Cs2CdI4 [Pnma, orthorhombic], (1 0 1) facet, from the bulk band edges
functional: ML-r²SCAN
ionization energy: 6.1 eV

CuSiO3 [P-1, triclinic], (2 -4 1) facet, from the bulk band edges
functional: ML-HSE
ionization energy: 8.1 eV